- lutetium pyrogermanate (P-3c1, trigonal), at 300 K: ML-r²SCAN κL (isotopically pure) 7.3 W m⁻¹ K⁻¹
- Ba2CaBi2 (Ibam, orthorhombic), at 300 K: ML-r2SCAN+rVV10 κL (isotopically pure) 0.98 W m⁻¹ K⁻¹
- CsHoW2O8 (C2/c, monoclinic), at 300 K: ML-r²SCAN κL (isotopically pure) 2.58 W m⁻¹ K⁻¹
- K4Mg3O5 (C2/c, monoclinic), at 300 K: ML-r²SCAN κL (isotopically pure) 2.17 W m⁻¹ K⁻¹
- Ba2Ca(BO3)2 (R-3m, rhombohedral), at 300 K: ML-r²SCAN κL (isotopically pure) 1.93 W m⁻¹ K⁻¹
- MgZn2Cd4Fe6Te16 (Pc, monoclinic): ML-r2SCAN+rVV10 Tr(κL)/3 of the isotopically pure material at 300 K (BTE, r2SCAN functional) 1.97 W m⁻¹ K⁻¹
- Mn3C7O13F (R3c, rhombohedral), at 300 K: ML-r2SCAN+U κL (isotopically pure) 1.76 W m⁻¹ K⁻¹
- Cs4Pb9 (P21/c, monoclinic), at 300 K: ML-r²SCAN κL (isotopically pure) 0.240 W m⁻¹ K⁻¹
- lithium metagermanate (Cccm, orthorhombic), at 300 K: ML-r²SCAN κL (isotopically pure) 11.4 W m⁻¹ K⁻¹
- CuInTeO6 (P42nm, tetragonal), at 300 K: ML-r²SCAN κL (isotopically pure) 13.6 W m⁻¹ K⁻¹
- bismuth scandate (Pcca, orthorhombic), at 300 K: ML-r²SCAN κL (isotopically pure) 3.6 W m⁻¹ K⁻¹
- ZnInOP (Pca21), at 300 K: ML-r²SCAN κL (isotopically pure) 11.0 W m⁻¹ K⁻¹